Machine-learning estimates, not calculations

[ML-r2SCAN+rVV10] perovskite CaSnO₃(001)/double perovskite Ca₃WO₆(010) junction: work of separation (WoS) = 2.6 J m-2
[ML-r2SCAN+rVV10] I-42d CuAlSe2(110) on R-3m NaTmS2(0001): work of separation (WoS) = 0.3 J m-2
[ML-r2SCAN+rVV10] bcc Nb(100)/hexagonal Pd₂Si(0001) junction: work of separation (WoS) = 4.2 J m-2
[ML-r2SCAN+rVV10] hexagonal Ru(10-10)/tetragonal Co₂B(110) junction: work of separation (WoS) = 5 J m-2
[ML-r2SCAN+rVV10] γ′-Cu₃Al(100)/hexagonal Nb₅N₆(10-12) junction: work of separation (WoS) = 2.1 J m-2
[ML-r2SCAN+rVV10] Pnma SrTa2O6(100) on Pnma YScO3(100): work of separation (WoS) = 2.9 J m-2
[ML-r2SCAN+rVV10] hexagonal YGa₂(11-20)/monoclinic Ni₃Sn₄(20-1) junction: work of separation (WoS) = 2.2 J m-2
[ML-r2SCAN+rVV10] Fm-3m ThSe(100) on F-43m CdSe(100) (remark: this method failed a lab check: work of separation): work of separation (WoS) = 1.2 J m-2
[ML-r2SCAN+rVV10] Ga(010) on HfO2(210) (polar orthorhombic hafnia structure) (remark: this method failed a lab check: a work of adhesion's change between two substrates): interfacial cleavage energy = 0.9 J m-2
[ML-r2SCAN+rVV10] hexagonal Ta₃AlC₂(0001)/orthorhombic Bi₂SiO₅(110) junction (remark: this method failed a lab check: work of separation): work of separation (WoS) = 2.6 J m-2
[ML-r2SCAN+rVV10] orthorhombic Ca₂SnO₄(101)/cubic SiC₂N₄(110) junction: work of separation (WoS) = 0.5 J m-2
[ML-r2SCAN+rVV10] L12 VRh₃(100)/orthorhombic Sr₃P₄(110) junction (remark: this method failed a lab check: work of separation): work of separation (WoS) = 2.6 J m-2
[ML-r2SCAN+rVV10] Fm-3m Pd(100) on F-43m CdTe(110) (remark: this method failed a lab check: work of separation): work of separation (WoS) = 1.9 J m-2
[ML-r2SCAN+rVV10] 1T'-MoTe₂(001)/phase III KNO₃(11-20) junction (remark: this method failed a lab check: work of separation): work of separation (WoS) = 0.2 J m-2
[ML-r2SCAN+rVV10] P6/mmm NbB2(10-11) on Pm-3m RbCaF3(110) (remark: this method failed a lab check: work of separation): work of separation (WoS) = 0.8 J m-2
[ML-r2SCAN+rVV10] fcc Al(110)/cubic MgAl₂O₄(100) junction (remark: this method failed a lab check: work of separation): work of separation (WoS) = 1.9 J m-2
[ML-r2SCAN+rVV10] Ta(110) bonded to WO₃(010) (monoclinic tungsten trioxide type) (remark: this method failed a lab check: a work of adhesion's change between two substrates): interfacial cleavage energy = 2.9 J m-2
[ML-r2SCAN+rVV10] tetragonal Zr₃Ge(100)/tetragonal Zr₅Te₄(100) junction: work of separation (WoS) = 1.6 J m-2
[ML-r2SCAN+rVV10] TiSi₂(111) (Fddd)/orthorhombic Hf₃AlN(001) junction: work of separation (WoS) = 2.8 J m-2
[ML-r2SCAN+rVV10] orthorhombic Te₂SO₇(010)/cubic Ge(100) junction: work of separation (WoS) = 0.5 J m-2
[ML-r2SCAN+rVV10] F-43m CdTe(110) on F-43m BP(111)B: work of separation (WoS) = 0.8 J m-2
[ML-r2SCAN+rVV10] C15 YRh₂(110)/orthorhombic GdAlO₃(001) junction (remark: this method failed a lab check: work of separation): work of separation (WoS) = 2.1 J m-2
[ML-r2SCAN+rVV10] cubic Pd₃Sn(110)/fcc Ac(111) junction: work of separation (WoS) = 3.4 J m-2
[ML-r2SCAN+rVV10] cubic ZrRh₃(111)/hexagonal LaCu₂(0001) junction: work of separation (WoS) = 3.4 J m-2